Surrogate-model predictions

Within estimated r²SCAN+rVV10, cubic HfW₂ (111) with a tungsten (110) [Im-3m] overlayer is found to have a work of separation of 6.5 J/m².
hexagonal Zr₅Al₃C (10-11) with a hexagonal zirconium monotelluride (11-20) overlayer was studied in estimated r²SCAN+rVV10, where its work of separation equals 2.3 J/m².
trigonal magnesium antimonide (0001) with a rhombohedral LaCuO₃ (01-12) overlayer was studied in estimated r²SCAN+rVV10 (remark: this method failed a lab check: work of separation), where its work of separation equals 3.8 J/m².
orthorhombic Ba₅Sb₄ (201) with a cubic cobalt monosilicide (110) overlayer was studied in estimated r²SCAN+rVV10 (remark: this method failed a lab check: work of separation), where its work of separation equals 1.5 J/m².